Learned estimates of DFT results for real and hypothetical materials:

Formula & Space group & System & Functional & Remark & Result \\
\hline
Na$_{2}$S & Fm$\bar{3}$m & bromine on the sulfur site (BrS) & ML-r²SCAN with HSE06 band edges & further charges may be stable & charge-state transition level (+1/0) referenced to the VBM 3.4 eV \\
monolayer α-In$_{2}$Se$_{3}$ (tetrahedral In down) on a Ti$_{2}$CCl$_{2}$ electrode & - & - & ML-r²SCAN+rVV10 with HSE06 band edges & this method failed a lab check & Schottky barrier height for electrons 0.7 eV \\